Estimated by a model fitted to DFT

formula	symmetry	system	method	remark	result
corundum Al2O3	R-3c, #167	Br interstitial migration, 3+ charge state	ML-predicted HSE	-	migration barrier 2.69 eV
MgO	-	Cl interstitial migration, 1- charge state	estimated HSE	-	migration barrier 1.58 eV
4H-SiC	-	Pd_Si-Ni_i complex	surrogate HSE	-	E_bind (energy released on pairing) for neutral pair from neutral constituents 1.27 eV
Pt	-	He interstitial migration	ML-r²SCAN	-	migration barrier 0.65 eV
zinc-blende CdTe	F-43m	Cl on Te's site next to P on Te's site	ML-estimated HSE	-	E_bind (energy released on pairing) for neutral pair from neutral constituents 1.88 eV
Si	-	Mg_Si-Na_i complex	estimated HSE	shallow levels aren't counted	donor level (+1/0) below E_c 1.02 eV
monoclinic ZrO2	-	Ag_Zr-Y_Zr complex	ML-predicted HSE	-	E_bind (energy released on pairing) for Fermi level at the host's own trapped hole's level 0.68 eV
zinc-blende GaAs	F-43m	In on Ga's site next to Sr on Ga's site	ML-predicted HSE	shallow levels aren't counted	donor level (+1/0) above E_v 0.03 eV
monoclinic HfZrO4	Pc, #7	Be_Hf-Mg_Hf complex, ordered alloy phase	ML-estimated HSE	-	E_bind (energy released on pairing) for (Be_Hf-Mg_Hf)^-2 formed from Be_Hf^0 + Mg_Hf^-2 1.11 eV
HfO2	Pca21	N on O's site next to a vacancy of Hf	ML-predicted HSE	-	E_bind (energy released on pairing) for E_F = E_v + E_g/2 -0.66 eV
rutile SnO2	P42/mnm, #136	Li_Sn-Nb_Sn complex	surrogate HSE	-	E_bind (energy released on pairing) for (Li_Sn-Nb_Sn)^+2 formed from Li_Sn^+1 + Nb_Sn^+1 0.3 eV
2H-MoS2	P63/mmc, #194	S_Mo-Y_Mo complex	ML-HSE	shallow levels aren't counted	double acceptor level (-1/-2) above E_v 0.59 eV
GaN	-	Nb interstitial migration, 2+ charge state	ML-estimated r²SCAN	-	migration barrier 1.51 eV
BN	F-43m	Co migration by the interstitial mechanism, zinc-blende, charge +3	ML-estimated r²SCAN	-	migration barrier 3 eV
rutile GeO2	P42/mnm	As on Ge's site next to P on O's site	ML-HSE	-	E_bind (energy released on pairing) for E_F = E_v + E_g/2 0.77 eV
tetragonal HfSiO4	I41/amd, #141	C_O-Ti_Hf complex	estimated HSE	shallow levels aren't counted	transition level (+4/+3) above E_v 2.19 eV
cubic diamond (C)	-	V_C-Fe_i complex	ML-estimated HSE	shallow levels aren't counted	donor level (+1/0) below E_c 3.7 eV
α-SnO	P4/nmm, #129	Mo_Sn-Na_Sn complex	ML-HSE	-	E_bind (energy released on pairing) for n-type limit, E_F = E_c 0.25 eV
tetragonal SrTiO3	I4/mcm	Na on Sr's site next to W on Sr's site	surrogate HSE	-	E_bind (energy released on pairing) for n-type limit, E_F = E_c -0.09 eV
fluorite-type CoSi2	Fm-3m, #225	diffusion of Si-site La via Si vacancies	ML-predicted r²SCAN	-	migration barrier 2.56 eV
monoclinic InGaZnO4	P2/m, #10	B_Ga-P_In complex, ordered alloy phase	estimated HSE	-	E_bind (energy released on pairing) for (B_Ga-P_In)^0 formed from B_Ga^0 + P_In^0 0.28 eV
TiO2	P42/mnm	Pt migration by the interstitial mechanism, rutile, charge 0	estimated r²SCAN	-	migration barrier 1.02 eV
cubic Y2O3	Ia-3	N on O's site next to interstitial Cl	surrogate HSE	-	E_bind (energy released on pairing) for (N_O-Cl_i)^+2 formed from N_O^+2 + Cl_i^0 1.6 eV
beta-Ga2O3	C2/m	Ge on Ga's site next to Na on Ga's site	estimated HSE	-	E_bind (energy released on pairing) for Fermi level at the host's own trapped hole's level -0.08 eV